Machine-learning estimates, not calculations

{"compound": "alpha-Al2O3", "space_group": "R-3c", "system": "La-on-Al substitution as a nearest neighbour of Sn at a site normally held by Al", "method": "surrogate HSE06", "remark": "shallow levels aren't counted", "transition level above valence band (-1/-2) [eV]": 8.08}